# Predictions of a model fitted to DFT for materials that may not exist (not simulated directly)

In₂Sn₂MgSr in No. 164 was studied in ML-r2SCAN, where its −ε′/ε″ (633 nm) equals 0.4. Within ML-r2SCAN, Pt9Sn2Bi in P4/mmm is found to have a −ε′/ε″ (633 nm) of 0.0. Within ML-r2SCAN, Al₉Ga₂Ba₃ in No. 71 is found to have a −ε′/ε″ (633 nm) of 0.1. SnIn₂AuTb in No. 107 was studied in ML-r2SCAN, where its −ε′/ε″ (633 nm) equals 0.1. Ga₈In₃BeMg₄ in No. 2 was studied in ML-r2SCAN, where its −ε′/ε″ (633 nm) equals 1.3. Within ML-r2SCAN, Zn₆Ta in No. 225 is found to have a −ε′/ε″ (633 nm) of 0.0. Ir₂YSm₃ in No. 12 was studied in ML-r2SCAN, where its −ε′/ε″ (633 nm) equals 0.0. Pd4Co3 in P6/mmm was studied in ML-r2SCAN, where its −ε′/ε″ (633 nm) equals 0.5. PtCo₃Sc₂ in No. 2 was studied in ML-r2SCAN, where its −ε′/ε″ (633 nm) equals 0.1. Within ML-r2SCAN, AlPt₄Mg₅ in No. 123 is found to have a −ε′/ε″ (633 nm) of 1.0. Within ML-r2SCAN, Zn₅Al₄Hf₃Ca₃ in No. 217 is found to have a −ε′/ε″ (633 nm) of 0.2. Within ML-r2SCAN+rVV10, Ca3RhBi3 in Immm is found to have a −ε′/ε″ (633 nm) of 0.1. Within ML-r2SCAN, Sn₂Ni₂Co₃Fe in No. 81 is found to have a −ε′/ε″ (633 nm) of 0.2. AuPd₆Co in No. 123 was studied in ML-r2SCAN, where its −ε′/ε″ (633 nm) equals 0.7. Within ML-r2SCAN, Pd₃IrSr₂Sb₄ in No. 115 is found to have a −ε′/ε″ (633 nm) of 0.6. Rh₂Ag₁₃Al₆Y₂ in No. 38 was studied in ML-r2SCAN, where its −ε′/ε″ (633 nm) equals 0.6. Within ML-r2SCAN, As2SiSe2 in P4/nmm is found to have a −ε′/ε″ (633 nm) of 0.1. Y3Ni7Si2 in R-3m was studied in ML-r2SCAN, where its −ε′/ε″ (633 nm) equals 0.3. Within ML-r2SCAN, Rh₆V₅Ge in No. 71 is found to have a −ε′/ε″ (633 nm) of 0.0. Ta3Sc13 in Amm2 was studied in ML-r2SCAN, where its −ε′/ε″ (633 nm) equals 0.0. Within ML-r2SCAN, Bi₃Ho₉O₂ in No. 164 is found to have a −ε′/ε″ (633 nm) of 0.1. Within ML-r2SCAN, Mg₅La₃ in No. 65 is found to have a −ε′/ε″ (633 nm) of 0.4. Sn₂NiCa₂ in No. 12 was studied in ML-r2SCAN, where its −ε′/ε″ (633 nm) equals 0.0. Within ML-r2SCAN, Ga₂AuCa₅ in No. 140 is found to have a −ε′/ε″ (633 nm) of 0.6. Within ML-r2SCAN, PtTb₂Ge₃ in No. 191 is found to have a −ε′/ε″ (633 nm) of 0.0. Cu₃Ac in No. 147 was studied in ML-r2SCAN, where its −ε′/ε″ (633 nm) equals 0.6. IrAlZr in No. 59 was studied in ML-r2SCAN, where its −ε′/ε″ (633 nm) equals 0.0. Within ML-r2SCAN, CuFeRhSi in No. 216 is found to have a −ε′/ε″ (633 nm) of 0.2. Ti₄₀Ge₈C₁₂N₁₅ in No. 160 was studied in ML-r2SCAN, where its −ε′/ε″ (633 nm) equals 0.1. AgY₄Sm in No. 216 was studied in ML-r2SCAN, where its −ε′/ε″ (633 nm) equals 0.1. Within ML-r2SCAN, Fe₃ScC₂ in No. 191 is found to have a −ε′/ε″ (633 nm) of 0.1. TiPt4Rh in F-43m was studied in ML-r2SCAN, where its −ε′/ε″ (633 nm) equals 0.2.